Surrogate-model predictions

SiO<sub>2</sub>(100) [P4<sub>1</sub>2<sub>1</sub>2] grown on MnTe(10-10) [P6<sub>3</sub>/mmc] / ML-predicted r2SCAN+rVV10 / work per unit area to separate the interface into two free surfaces: 1.85 J m⁻²
Ga(010) on top of MnP-type PtSi(111) / ML-predicted r2SCAN+rVV10 (remark: this method has passed no lab check, and failed one on pairs that react) / reversible work per unit area to separate the interface into two free surfaces: 2.18 J m⁻²
Cd(0001) on top of rhombohedral trifluoride-type AlF<sub>3</sub>(10−10) / ML-predicted r2SCAN+rVV10 (remark: this method failed a lab check: a work of adhesion's change between two substrates) / reversible work per unit area to separate the interface into two free surfaces: 0.24 J m⁻²
Bi(01-12) [R-3m] grown on GaSb(110) [F-43m] / ML-predicted r2SCAN+rVV10 (remark: this method failed a lab check: work of separation) / work per unit area to separate the interface into two free surfaces: 0.46 J m⁻²
HoHg(100) [Pm-3m] grown on GeO<sub>2</sub>(100) [P4<sub>2</sub>/mnm] / ML-predicted r2SCAN+rVV10 (remark: this method failed a lab check: work of separation) / work per unit area to separate the interface into two free surfaces: 4.03 J m⁻²
Os(0001) on V-ended V3Si(111) (A15 structure) / ML-predicted r2SCAN+rVV10 (remark: this method has passed no lab check, and failed one on pairs that react) / reversible work per unit area to separate the interface into two free surfaces: 5.28 J m⁻²
Hf<sub>3</sub>Si<sub>2</sub>(110) [P4/mbm] grown on Nb<sub>2</sub>Se(001) [C2/m] / ML-predicted r2SCAN+rVV10 / work per unit area to separate the interface into two free surfaces: 2.54 J m⁻²
TiTc(110) [Pm-3m] grown on SiC(110) [F-43m] / ML-predicted r2SCAN+rVV10 (remark: this method failed a lab check: work of separation) / work per unit area to separate the interface into two free surfaces: 5.41 J m⁻²
MnGa(001) [P4/mmm] grown on Hf<sub>2</sub>Te(001) [C2/m] / ML-predicted r2SCAN+rVV10 / work per unit area to separate the interface into two free surfaces: 2.03 J m⁻²
Fddd Sc2Te3(001) on Fd-3m ZnGa2O4(110) / ML-predicted r2SCAN+rVV10 / work per unit area to separate the interface into two free surfaces: 1.17 J m⁻²
Li<sub>3</sub>Sb(110) [Fm-3m] grown on NdCuS<sub>2</sub>(001) [P2<sub>1</sub>/c] / ML-predicted r2SCAN+rVV10 / work per unit area to separate the interface into two free surfaces: 0.79 J m⁻²
VN(100) [Fm-3m] grown on Pt(110) [Fm-3m] / ML-predicted r2SCAN+rVV10 / work per unit area to separate the interface into two free surfaces: 2.71 J m⁻²
Bi<sub>2</sub>O<sub>2</sub>Se(103) [I4/mmm] grown on CaHI(001) [P4/nmm] / ML-predicted r2SCAN+rVV10 / work per unit area to separate the interface into two free surfaces: 0.3 J m⁻²
Sn(110) [I4<sub>1</sub>/amd] grown on Zn(0001) [P6<sub>3</sub>/mmc] / ML-predicted r2SCAN+rVV10 / work per unit area to separate the interface into two free surfaces: 1.01 J m⁻²
La(0001) [P6<sub>3</sub>/mmc] grown on Ca<sub>3</sub>BiN(100) [Pm-3m] / ML-predicted r2SCAN+rVV10 (remark: this method failed a lab check: work of separation) / work per unit area to separate the interface into two free surfaces: 1.29 J m⁻²
Ag(111) [Fm-3m] grown on ZnTe(100) [F-43m] / ML-predicted r2SCAN+rVV10 (remark: this method failed a lab check: work of separation) / work per unit area to separate the interface into two free surfaces: 0.87 J m⁻²